Os₃Lu electrode on amorphous ZrO₂, interfacial oxygen 2 nm⁻² | ML-r²SCAN (remark: a learned potential made the glass; this method failed a lab check) | effective work function 4.0 eV
NiN on amorphous ZrO2 | ML-r²SCAN (remark: a learned potential made the glass; this method failed a lab check) | effective work function 4.3 eV
Ta₃Mn electrode on amorphous ZrO₂ | ML-r²SCAN (remark: a learned potential made the glass; this method failed a lab check) | effective work function 4.0 eV
Lu₃Fe electrode on amorphous Al₂O₃ | ML-r²SCAN (remark: a learned potential made the glass; this method failed a lab check) | effective work function 3.4 eV
largely disordered CaMo electrode on amorphous HfSiO₄ | ML-r²SCAN (remark: a learned potential made the glass; this method failed a lab check) | effective work function 3.6 eV
crystalline RuTa electrode on amorphous Al₂O₃ | ML-r²SCAN (remark: a learned potential made the glass; this method failed a lab check) | effective work function 4.2 eV
crystalline W3TlC4 on amorphous HfSiO4 | ML-r²SCAN (remark: a learned potential made the glass; this method failed a lab check) | effective work function 4.5 eV
crystalline SiZrC₂ electrode on amorphous HfO₂, interfacial oxygen 7 nm⁻² | ML-r²SCAN (remark: a learned potential made the glass; this method failed a lab check) | effective work function 3.9 eV
NiCd on amorphous HfSiO4 | ML-r²SCAN (remark: a learned potential made the glass; this method failed a lab check) | effective work function 4.0 eV
crystalline ZnIrN2 on amorphous Al2O3 with 2 O/nm² between them | ML-r²SCAN (remark: a learned potential made the glass; this method failed a lab check) | effective work function 4.8 eV
CoPd electrode on amorphous ZrO₂ | ML-r²SCAN (remark: a learned potential made the glass; this method failed a lab check) | effective work function 4.7 eV
Ta3Mo on amorphous ZrO2 | ML-r²SCAN (remark: a learned potential made the glass; this method failed a lab check) | effective work function 4.0 eV
crystalline RuTi electrode on amorphous ZrO₂ | ML-r²SCAN (remark: a learned potential made the glass; this method failed a lab check) | effective work function 3.8 eV
IrMg electrode on amorphous HfO₂ | ML-r²SCAN (remark: a learned potential made the glass; this method failed a lab check) | effective work function 3.5 eV
crystalline WZrN₂ electrode on amorphous Al₂O₃ | ML-r²SCAN (remark: a learned potential made the glass; this method failed a lab check) | effective work function 4.5 eV
crystalline Sc₃AuN₄ electrode on amorphous Al₂O₃, interfacial oxygen 7 nm⁻² | ML-r²SCAN (remark: a learned potential made the glass; this method failed a lab check) | effective work function 4.9 eV
crystalline Hf3Pd on amorphous ZrO2 with 7 O/nm² between them | ML-r²SCAN (remark: a learned potential made the glass; this method failed a lab check) | effective work function 3.5 eV
crystalline Mo3Pd on amorphous Al2O3 with 2 O/nm² between them | ML-r²SCAN (remark: a learned potential made the glass; this method failed a lab check) | effective work function 4.4 eV
LuNb electrode on amorphous Al₂O₃ | ML-r²SCAN (remark: a learned potential made the glass; this method failed a lab check) | effective work function 3.4 eV
crystalline Au₃Ni electrode on amorphous SiO₂ | ML-r²SCAN (remark: a learned potential made the glass; this method failed a lab check) | effective work function 5.0 eV
AuCr electrode on amorphous ZrO₂ | ML-r²SCAN (remark: a learned potential made the glass; this method failed a lab check) | effective work function 4.3 eV
Zn₃Sc electrode on amorphous Al₂O₃ | ML-r²SCAN (remark: a learned potential made the glass; this method failed a lab check) | effective work function 3.6 eV
Mo₃Y electrode on amorphous HfSiO₄ | ML-r²SCAN (remark: a learned potential made the glass; this method failed a lab check) | effective work function 3.7 eV
crystalline HfAlN₂ electrode on amorphous HfO₂, interfacial oxygen 7 nm⁻² | ML-r²SCAN (remark: a learned potential made the glass; this method failed a lab check) | effective work function 4.3 eV
Pt3Y on amorphous ZrO2 with 4.5 O/nm² between them | ML-r²SCAN (remark: a learned potential made the glass; this method failed a lab check) | effective work function 4.9 eV
crystalline AlW electrode on amorphous HfO₂, interfacial oxygen 7 nm⁻² | ML-r²SCAN (remark: a learned potential made the glass; this method failed a lab check) | effective work function 3.8 eV
Ba3Ta on amorphous ZrO2 | ML-r²SCAN (remark: a learned potential made the glass; this method failed a lab check) | effective work function 3.5 eV
IrSr₃ electrode on amorphous Al₂O₃ | ML-r²SCAN (remark: a learned potential made the glass; this method failed a lab check) | effective work function 3.2 eV
crystalline V₃WN₄ electrode on amorphous ZrO₂ | ML-r²SCAN (remark: a learned potential made the glass; this method failed a lab check) | effective work function 3.8 eV
crystalline Ca3Ni on amorphous HfO2 | ML-r²SCAN (remark: a learned potential made the glass; this method failed a lab check) | effective work function 3.3 eV
Pd3Co on amorphous ZrO2 with 7 O/nm² between them | ML-r²SCAN (remark: a learned potential made the glass; this method failed a lab check) | effective work function 5.9 eV
AlRe electrode on amorphous HfO₂, interfacial oxygen 7 nm⁻² | ML-r²SCAN (remark: a learned potential made the glass; this method failed a lab check) | effective work function 4.0 eV